Machine-learning estimates, not calculations

surrogate HSE06 predicts that Sn on the Al sublattice directly beside Fe at a site normally held by La in rhombohedral LaAlO3 has a binding energy for Fe_La(-1) + Sn_Al(+1) → Fe_La–Sn_Al(0) of 0.4 eV.